These calculated values have been blurred a little, so none is exact.

In the case of the interface of In0.0625Ga0.9375As0.8125P0.1875 with Al0.8125Ga0.1875As0.6875P0.3125, pseudomorphic on GaAs(001), the conduction-band offset (Al0.8125Ga0.1875As0.6875P0.3125 minus In0.0625Ga0.9375As0.8125P0.1875) from approximate HSE06 + SOC is about -0.04 eV.
With the approximate HSE06 + SOC functional, the conduction-band offset (GaAs0.5625P0.4375 minus Hg0.0625Zn0.9375S0.8125Te0.1875) for the interface of Hg0.0625Zn0.9375S0.8125Te0.1875 with GaAsP (43.75% P), pseudomorphic on Ge(110) (remark: this method failed a lab check: barrier for electrons) works out to 0.55 eV.
The short answer is that the approximate dielectric-dependent hybrid + SOC conduction-band offset (LaAl0.25In0.75O3 minus KTa0.25Sb0.75O3) for the interface of KTa0.25Sb0.75O3 with LaAl0.25In0.75O3, pseudomorphic on LaAl0.25In0.75O3(001) (remark: this method failed a lab check: barrier for electrons) is about 3.23 eV.
For reference, the approximate HSE06 + SOC conduction-band offset (Al0.3125Ga0.6875As0.5625P0.4375 minus AlAs) for AlAs/Al0.3125Ga0.6875As0.5625P0.4375 on GaAs(110) is about 0.11 eV.
This section concerns GaP/Al0.3125Ga0.6875As0.5P0.5 on GaP(001), whose conduction-band offset (Al0.3125Ga0.6875As0.5P0.5 minus GaP) in approximate HSE06 + SOC is -0.1 eV.
Approximate dielectric-dependent hybrid + SOC predicts the conduction-band offset (SrZr0.5Ge0.5O3 minus La0.5Bi0.5AlO3) for the interface of La0.5Bi0.5AlO3 with SrZr0.5Ge0.5O3, pseudomorphic on LSAT(001) (remark: this method failed a lab check: barrier for electrons) to be about 1.7 eV.
Based on approximate HSE06 + SOC, the conduction-band offset (Si0.59375Ge0.34375Sn0.0625 minus Ge) for the interface of Ge with Si0.59375Ge0.34375Sn0.0625, pseudomorphic on Ge(001) is estimated at -0.4 eV.
Q: What is the approximate HSE06 + SOC conduction-band offset (AlAs0.625Sb0.375 minus In0.125Al0.875As) for In0.125Al0.875As/AlAs0.625Sb0.375 on In0.875Al0.125P(001)? A: 0.50 eV.
Result for In0.125Ga0.875As/Al0.625Ga0.375As0.625Sb0.375 on In0.125Ga0.875As(001), approximate HSE06 + SOC level, conduction-band offset (Al0.625Ga0.375As0.625Sb0.375 minus In0.125Ga0.875As): about 0.44 eV.
For the interface of InAsSb (81.25% Sb) with InSb, pseudomorphic on InSb(001) (remark: a layer has next to no gap), the conduction-band offset (InSb minus InAs0.1875Sb0.8125) expected from approximate HSE06 + SOC is about 0.18 eV.
Estimated conduction-band offset (Al0.25Ga0.75P minus GaAs) for GaAs/Al0.25Ga0.75P on GaAs0.8125P0.1875(001) (approximate HSE06 + SOC): about 0.0 eV.
